formula & symmetry & case & method & formation energy [eV] \\
\hline
W$_{3}$O$_{7}$(PO$_{4}$) & #19 & neutral vacancy on the O sublattice, μ_O at the O-rich limit & ML-r2SCAN+U & 3.60 \\
Pt$_{2}$Ag & #194 & neutral vacancy on the Pt sublattice, μ_Pt at the Pt-rich limit & ML-r²SCAN & 0.74 \\
MnCoCuGa & #216 & neutral vacancy on the Cu sublattice, μ_Cu at the Cu-rich limit & ML-r²SCAN & 0.63 \\
YH$_{2}$Ga & #55 & neutral vacancy on the Y sublattice, μ_Y at the Y-rich limit & ML-r²SCAN & 3.54 \\
MgSi4C4 & R-3m & neutral Mg vacancy, Mg-rich & ML-r²SCAN & 3.00 \\
ScTi$_{6}$N$_{8}$ & #225 & neutral vacancy on the N sublattice, μ_N at the N-rich limit & ML-r²SCAN & 2.50 \\
Rb2ZrCl6 & Fm-3m & neutral Cl vacancy, Cl-rich & ML-r2SCAN+rVV10 & 4.14 \\
Sc6C2N & C2/m & neutral N vacancy, N-rich & ML-r²SCAN & 4.80 \\
SmNiSi & Pnma & neutral Sm vacancy, Sm-rich & ML-r²SCAN & 3.54 \\
BeF$_{2}$ (beryllium fluoride) & #136 & neutral vacancy on the Be sublattice, μ_Be at the Be-rich limit & ML-r²SCAN & 12.56 \\
KAg3NaTa3O12 & C2/m & neutral O vacancy, O-rich & ML-r²SCAN & 0.56 \\
LiAl$_{5}$Hf$_{2}$(NO$_{4}$)$_{8}$ & #121 & neutral vacancy on the O sublattice, μ_O at the O-rich limit & ML-r²SCAN & 1.26 \\